{"formula": "Ba2BiMoO6", "sg": "P2_1/c", "xc": "ML-r2SCAN+U", "remark": "without LO-TO splitting", "maximum zone-center phonon frequency (no LO-TO splitting) [cm^-1]": 720}
{"formula": "KSr2Al2Ge2", "sg": "Immm", "xc": "ML-DFT (r2SCAN)", "electron-phonon resistivity at 300 K [micro-ohm cm]": 61}
{"formula": "R-3m KPrS2(0001) on I41/amd NbBO4(110)", "xc": "ML-r2SCAN+rVV10", "remark": "this method failed a lab check", "work of separation [J/m^2]": 0.3}
{"formula": "Cs2KSmSb2", "sg": "P-1", "xc": "ML-r2SCAN+rVV10", "conduction-band effective mass [mₑ]": 1.0}
{"formula": "Pd4NiSi3", "sg": "Pm", "xc": "ML-DFT (r2SCAN)", "shear elastic modulus [GPa]": 62}
{"formula": "Pd", "sg": "Im-3m", "case": "(411) surface", "xc": "ML-DFT (r2SCAN)", "work function Φ [eV]": 5.0}
{"formula": "RbDyS2", "sg": "R-3m", "case": "F on S's site", "xc": "ML-hybrid DFT (HSE06)", "remark": "further charges may be stable; 4f levels left out", "E(0/+1) - E_VBM [eV]": 3.2}
{"formula": "Tl2MgGeS4", "sg": "I-42m", "case": "neutral V_S defect, S-rich", "xc": "ML-HSE06+D3", "defect formation energy [eV]": 1.9}